Compound & Symmetry & Functional & Result \\
\hline
Co3GeSi2 (11-20) & P6/mmm & ML-r²SCAN & surface formation energy 2.0 J/m^2 \\
VSr & C2/m & ML-r²SCAN & bulk modulus K 21 GPa \\
Rb5KTe3 & P3m1 & ML-HSEsol & ΔH_f -1.1 eV/atom \\
N-doped W at 450 K & - & ML-r²SCAN & free energy of grain boundary segregation -2.9 eV \\